Machine-learning estimates (not first-principles results):

Compound, Space group, Theory, Cohesive energy [eV/atom]
La3Zn2Tl3, P-62m, ML-r2SCAN+rVV10, 3.27
C10H4O9Sr2, "P1, no. 1", ML-r2SCAN+rVV10, 5.82
LiAlS3O6F4, Pnma, ML-r2SCAN+rVV10, 4.42
Zn2SnMo3Pt6, "P21/c, no. 14", ML-r2SCAN, 5.16
ZrCoAu, "Pmmn, no. 59", ML-r2SCAN, 4.98
trigallium heptachloride, "Pna21, no. 33", ML-r2SCAN+rVV10, 3.12
Pt6Au5B, "Immm, no. 71", ML-r2SCAN, 4.84
Mg2PtGa3, "P21/m, no. 11", ML-r2SCAN, 3.36
Ta2PtGa3, "P63/mmc, no. 194", ML-r2SCAN, 5.47
FrKIn2Sn14, I-4m2, ML-r2SCAN+rVV10, 3.15
Mg2BaS3, "Cmc21, no. 36", ML-r2SCAN+rVV10, 4.43
K3Sc2USe6, "C2/m, no. 12", ML-r2SCAN+rVV10, 4.59